ML estimates for possibly hypothetical materials.

Re (0001)/NaF (110) (rock salt structure) interface
functional: ML-r2SCAN+rVV10
remark: this method failed a lab check
interfacial cleavage energy: 0.6 J/m²

Pt (111)/K-ended KMgF₃ (001) (cubic perovskite structure) interface
functional: ML-r2SCAN+rVV10
remark: this method failed a lab check
interfacial cleavage energy: 0.4 J/m²